Estimates for ideal, clean interfaces

Task: estimate the estimated r2SCAN+rVV10 result for P-3m1 ZrTe2(0001) on F-43m BeS(111)B (remark: this method failed a lab check: work of separation).
Answer: work of separation 0.4 J/m^2

Task: estimate the estimated r2SCAN+rVV10 result for the cubic V₃Si(100)/cubic CaSe(100) interface (remark: this method failed a lab check: work of separation).
Answer: work of separation 1 J/m^2

Q: What does estimated r2SCAN+rVV10 give for the MAX-phase Ti₂AlN(0001)/cubic BaNbO₃(110) interface?
A: The work of separation is 2.7 J/m^2.

Task: estimate the estimated r2SCAN+rVV10 result for the tetragonal Ba₂ZnN₂(101)/tetragonal AgInSe₂(101) interface.
Answer: work of separation 1 J/m^2

Task: estimate the estimated r2SCAN+rVV10 result for the rock-salt InTe(100)/delafossite PtCoO₂(11-20) interface.
Answer: work of separation 1.6 J/m^2

Q: What does estimated r2SCAN+rVV10 give for the cubic AuZn(110)/orthorhombic ScSi(001) interface?
A: The work of separation is 2.4 J/m^2.

Task: estimate the estimated r2SCAN+rVV10 result for P63/mmc Cd(0001) on P63/mcm Ta5N6(0001).
Answer: work of separation 1.9 J/m^2

Task: estimate the estimated r2SCAN+rVV10 result for the orthorhombic Li₂PdO₂(011)/orthorhombic BaZnOS(001) interface.
Answer: work of separation 0.4 J/m^2

Q: What does estimated r2SCAN+rVV10 give for the ε-GaSe(0001)/rhombohedral YI₃(0001) interface?
A: The work of separation is 0.2 J/m^2.

Q: What does estimated r2SCAN+rVV10 give for the B2 ErMg(110)/tetragonal MoO₂(001) interface?
A: The work of separation is 3.5 J/m^2.

Task: estimate the estimated r2SCAN+rVV10 result for the D03 Fe₃Al(100)/trigonal TiS₂(0001) interface (remark: this method failed a lab check: work of separation).
Answer: work of separation 2.5 J/m^2

Task: estimate the estimated r2SCAN+rVV10 result for Pt(111) on ZrO2(101) (tetragonal zirconia structure) (remark: this method failed a lab check: a work of adhesion's change between two substrates).
Answer: work of separation 1.3 J/m^2